# Predictions of a model fitted to DFT for real and hypothetical materials (not simulated directly)

According to ML-r²SCAN+rVV10, amorphous Zr73Ca27 oxide (remark: a learned potential made the glass) has a Young's modulus (Y) of 118 GPa.
According to ML-HSE06, interstitial S in La2O2S [I4/mmm] (remark: further charges may be stable) has an E(+/0) - E_VBM of 0.60 eV.
At the ML-r2SCAN level, CsZnP3O9 [P-3m1] shows a bulk modulus K of 52 GPa.
At the ML-r²SCAN+rVV10 level, tetragonal La2PbTe4 [I-42d] shows a shear modulus G of 24.2 GPa.